Estimated by a model fitted to DFT

compound	method	remark	work of separation [J/m²]
Ni(001) on Al2O3(100) (β-gallia structure)	surrogate r²SCAN+rVV10	this method failed a lab check: a work of adhesion's change between two substrates	0.9
P4/nmm CuMnAs(001) on Im-3m Nb(100)	surrogate r²SCAN+rVV10	-	3.6
monoclinic MoTe2(001)/tetragonal Zr2Ni(101)	surrogate r²SCAN+rVV10	-	1.7
hexagonal TaS2(0001)/cubic SrTl(110)	surrogate r²SCAN+rVV10	-	1.6
Os(0001)/BaO-terminated cubic perovskite-type BaTiO3(001)	surrogate r²SCAN+rVV10	this method failed a lab check: a work of adhesion's change between two substrates	0.9
B2 SmRh(110)/CsCl-type HoRh(110)	surrogate r²SCAN+rVV10	-	3.2
face-centered cubic Au(111)/hexagonal VB2(10-12)	surrogate r²SCAN+rVV10	-	3
hexagonal NbN(10-12)/cubic Co3O4(100)	surrogate r²SCAN+rVV10	this method failed a lab check: work of separation	4.8
P63/mmc WB2(0001) on P21/c Co2Al9(101)	surrogate r²SCAN+rVV10	-	4.8
Cu3Au(111)/matlockite-type LaOBr(001)	surrogate r²SCAN+rVV10	this method failed a lab check: a work of adhesion's change between two substrates	0.4
Al3Sc(111)/BaO-terminated cubic perovskite-type BaTiO3(001)	surrogate r²SCAN+rVV10	this method failed a lab check: a work of adhesion's change between two substrates	0.7
Im-3m Li(110) on R-3m MoB2(10-11)	surrogate r²SCAN+rVV10	-	3.2